compound & space group & case & method & remark & result \\
\hline
Fe$_{3}$Al/amorphous ZrO$_{2}$ & - & - & ML-r2SCAN & a learned potential made the glass; this method failed a lab check & effective work function (EWF) 4.00 eV \\
Ba4SbTe2Br & Cmmm & neutral Br vacancy, Br-rich & ML-r²SCAN+rVV10 & - & formation energy 4.39 eV \\
α-Ga(111) on enargite Cu$_{3}$AsS$_{4}$(010) & - & - & ML-r²SCAN+rVV10 with HSE06 band edges & this method failed a lab check & n-SBH 0.44 eV \\
RbTaGeMoAs$_{2}$O$_{11}$ & P$\bar{1}$ & at 300 K & ML-r2SCAN & - & κ$_{L}$ (isotopically pure) 1.51 W m⁻¹ K⁻¹ \\
Sr9Cu2Zn4O14 & C2/m & Cu vacancy, in the growth that favours it most & ML-r²SCAN with HSE06 band edges & further charges may be stable & formation energy with the Fermi level at midgap 1.25 eV \\
melt-quenched amorphous Si–Al–Y–O–N (24.6 at.% Si, 7.7 at.% Al, 4.4 at.% Y, 55 at.% O and 8.2 at.% N) & - & - & ML-r2SCAN & a learned potential made the glass & estimated band gap including tail states 3.94 eV \\
GaSb(110) contacted by ScAg & - & - & ML-r²SCAN with HSE06 band edges & this method failed a lab check & n-SBH 0.21 eV \\
GaN(10$\bar{1}$0) contacted by ScP & - & - & ML-r2SCAN & - & interface energy per unit area 1.37 J/m^2 \\
CaSnO3 & Cmcm & - & ML-PBE0 & - & total (electronic + ionic) dielectric constant 13.1 \\
P6/mmm TaB2(0001) on P42/mnm GeO2(100) & - & - & ML-r²SCAN+rVV10 with HSE06 band edges & this method failed a lab check & n-SBH -0.08 eV \\
RbNa$_{2}$InGa$_{2}$Ge$_{3}$ & P4/mmm & - & ML-r2SCAN & - & estimated band gap E$_{g}$ 0.00 eV \\
Ba$_{2}$IrO$_{6}$ & P6$_{3}$mc & - & ML-r2SCAN & - & modulus of rigidity 29.3 GPa \\
SrNi2(AlO3)2 & P212121 & - & ML-r2SCAN & - & mean linear CTE at 300 K 8.1 ppm/K \\
Sc3PaFe2IrPd2Pt2 & P-1 & - & ML-r2SCAN & - & modulus of rigidity 45.0 GPa \\
AuGe2Ga2 & C2/m & - & ML-r²SCAN+rVV10 & without LO-TO splitting & maximum zone-center phonon frequency (no LO-TO splitting) 250 cm⁻¹ \\
chalcopyrite AgAlTe$_{2}$(101) on tetragonal CuGaS$_{2}$(101) & - & - & ML-r²SCAN+rVV10 & this method failed a lab check & W$_{sep}$ 0.68 J/m^2 \\
TmSc$_{6}$Fe$_{2}$Bi$_{2}$Te$_{6}$ & P$\bar{3}$m1 & - & ML-PBEsol + SOC & - & ρ(300 K) 93 μΩ-cm \\
Hf$_{5}$CrP$_{2}$(103) surface & I4/mcm & - & ML-r2SCAN & - & energy of oxygen adsorption with the regularized-restored SCAN (r²SCAN) functional -3.69 eV \\
MnH13C6N9O5 & P-6m2, #187 & - & ML-r²SCAN+rVV10 & - & CBM effective mass 8.3 m0 \\
Pbcn FeAl3Si2(001) on Fd-3m Si(100) & - & - & ML-r²SCAN+rVV10 with HSE06 band edges & this method failed a lab check & n-SBH 0.56 eV \\
TlAlSi$_{3}$O$_{8}$ & P4/nmm & - & ML-r2SCAN & - & total (electronic + ionic) dielectric constant 8.6 \\
Ca$_{7}$B$_{4}$S$_{13}$ & C2/c & - & ML-r²SCAN+rVV10 & - & CBM effective mass 2.47 m0 \\
Rb$_{4}$As$_{2}$S$_{5}$(10$\bar{1}$) surface & Cm & from the bulk band edges & ML-r²SCAN+rVV10 & - & ionisation energy 4.29 eV \\
Si0.96875Ge0.03125/Si0.0625Ge0.84375Sn0.09375 on Ge0.9Sn0.1(001) & - & - & ML-HSE06 + SOC & this method failed a lab check & barrier height for electrons going from Si$_{0.96875}$Ge$_{0.03125}$ to Si$_{0.0625}$Ge$_{0.84375}$Sn$_{0.09375}$ 0.69 eV \\